formula & space group & case & method & remark & result \\
\hline
amorphous Te66Nb25Pb9 oxide & - & - & ML-r2SCAN & a learned potential made the glass & DC dielectric constant 25.7 \\
Ca4Pd3Ge & Pmm2 & - & ML-r2SCAN & - & shear modulus G 19.9 GPa \\
Mg$_8$Cd$_7$ZnO$_{16}$ & P$\bar{1}$, triclinic & - & ML-HSE06 & - & optical dielectric constant 3.91 \\
Co$_2$NiHgO$_2$ & Pm, monoclinic & - & ML-HSE06 & - & estimated bandgap energy 0.00 eV \\
Ca in Ti at 600 K & - & - & ML-r2SCAN & - & grain boundary segregation free energy -0.32 eV \\
La$_4$Ga$_3$CrO$_{12}$ & Im$\bar{3}$m, cubic & - & ML-r²SCAN, quasi-harmonic to first order & - & average linear CTE at 300 K (r2SCAN) 10.0 ×10⁻⁶ K⁻¹ \\
InP(110) [F$\bar{4}$3m]/Ge(100) [Fd$\bar{3}$m] interface, fit 2 & - & - & ML-r²SCAN+rVV10 with HSE06 band edges & - & valence band offset ΔE$_v$ (positive if lower in Ge) -0.96 eV \\
AgLiS & I4$_1$/amd, tetragonal & - & ML-r²SCAN+rVV10 & - & enthalpy of formation -0.76 eV atom⁻¹ \\
pentaborane(9) & I4mm, tetragonal & antimony-for-boron substitution, under the most favorable growth conditions for the defect & ML-r²SCAN with HSE06 band edges & further charges may be stable & formation energy (E$_F$ = E$_g$/2) 2.20 eV \\
Rb$_2$Pb$_2$Se$_3$ & P2$_1$/c, monoclinic & - & ML-r²SCAN+rVV10 & - & bulk modulus 19.0 GPa \\
zirconium magnesium oxide glass (Zr$_{0.61}$Mg$_{0.39}$O$_{1.61}$) & - & - & ML-r²SCAN+rVV10 & a learned potential made the glass & density 4.76 g cm⁻³ \\
lithium tetraselenophosphate(110) surface & Pmn2$_1$, orthorhombic & - & ML-r2SCAN & - & E$_{vac}$ − E$_{VBM}$ 5.74 eV \\
thallium metal & Fm$\bar{3}$m, cubic & - & ML-PBEsol with spin–orbit coupling & - & ρ(300 K) 15.8 uOhm cm \\
ML α-In$_2$Se$_3$ (tetrahedral In down)/TaN(100) & - & - & ML-r²SCAN+rVV10 with HSE06 band edges & this method failed a lab check & electron injection barrier 0.15 eV \\
TiN(001) on top of La$_2$SiO$_5$($\bar{1}$01) (X1 oxyorthosilicate type) & - & - & ML-r²SCAN+rVV10 & this method failed a lab check & interfacial work of separation 1.07 J m-2 \\
LiInSeS(100) surface & I2$_1$2$_1$2$_1$, orthorhombic & - & ML-r2SCAN & - & E$_{vac}$ − E$_{VBM}$ 6.18 eV \\